film of Y(0001) on rock salt-type KCl(001) by ML-r2SCAN+rVV10 with HSE06 band edges -> Φ_Bn 1.2 eV
film of Ni(001) on K2NiF4-type Sr2TiO4(001) by ML-r2SCAN+rVV10 with HSE06 band edges -> Φ_Bn 0.6 eV